{"formula": "BiGa2BSe6", "sg": "P21/c, No. 14", "xc": "ML-r2SCAN+rVV10", "remark": "without LO-TO splitting", "highest zone-center phonon [cm-1]": 661}